Approximate values from a learned model (not simulated directly).

[ML-r2SCAN meta-GGA] rhombohedral BaRu(BO₃)₂ (space group R3̄c): K/μ = 3.2
[ML-r2SCAN meta-GGA] Sc12MoN13 (space group R-3): K/μ = 1.3
[ML-r2SCAN meta-GGA] orthorhombic Ho₂Ge₃Si (space group Imm2): K/μ = 2.9
[ML-r2SCAN+rVV10] triclinic C₁₆H₁₂N₂Cl₄PbS (space group P1̄): K/μ = 2.7
[ML-r2SCAN meta-GGA] rhombohedral La₂Au₆Ge (space group R3̄m): K/μ = 4.7
[ML-r2SCAN meta-GGA] HfWMnRh (space group P4mm): K/μ = 2.6
[ML-r2SCAN meta-GGA] Y3Zr3Ni3Te6Rh2 (space group R3m): K/μ = 2.1
[ML-r2SCAN+U] tetragonal SrV₂Zn₂CoO₁₀ (space group I4₁cd): K/μ = 2.4
[ML-r2SCAN meta-GGA] tetragonal La₅Cu₄Pt (space group P4/mmm): K/μ = 3.1
[ML-r2SCAN meta-GGA] trigonal La₂Ag₄GaAl (space group P3̄m1): K/μ = 3.5
[ML-r2SCAN meta-GGA] monoclinic Sc₃Rh₂Zn₂ (space group C2/m): K/μ = 2.9
[ML-r2SCAN+U] tetragonal BaLaBiCuO₅ (space group P4mm): K/μ = 2.0
[ML-r2SCAN meta-GGA] rhombohedral Ba₃HfAl₈ (space group R3m): K/μ = 1.4
[ML-r2SCAN+rVV10] monoclinic CrNbTe₅ (space group P2₁/m): K/μ = 1.7
[ML-r2SCAN meta-GGA] CSb3 (space group Pmma): K/μ = 1.8
[ML-r2SCAN meta-GGA] ScAl2CON (space group C2221): K/μ = 1.5
[ML-r2SCAN meta-GGA] rhombohedral MgCoCuIn (space group R3m): K/μ = 2.0
[ML-r2SCAN+rVV10] monoclinic CaMgAuTe₃ (space group P2₁/m): K/μ = 2.7
[ML-r2SCAN meta-GGA] hexagonal VNi₆Cu (space group P6̄m2): K/μ = 2.6
[ML-r2SCAN meta-GGA] tetragonal LaMn₄Mg₆ (space group I4̄2m): K/μ = 1.5
[ML-r2SCAN meta-GGA] orthorhombic Ca₃La₃PdPt (space group Pmmm): K/μ = 2.0
[ML-r2SCAN meta-GGA] tetragonal SrMn₂Mg₃ (space group P4/mmm): K/μ = 1.5
[ML-r2SCAN+U] alpha-Mg₄B₂S₆O₂₅: K/μ = 1.3
[ML-r2SCAN meta-GGA] tetragonal YZrMn₄Ga₄ (space group P4/mmm): K/μ = 1.5